# A fitted model's guesses (not simulated directly)

[ML-r²SCAN] rhombohedral ordered La₂Hf₀.₁₂₅Zr₁.₈₇₅O₇ (R3̄m, No. 166): total magnetic moment per atom = 0.000 Bohr magnetons per atom
[ML-r2SCANh] Ag15B16IO32 (P1): total magnetic moment per atom = 0.000 Bohr magnetons per atom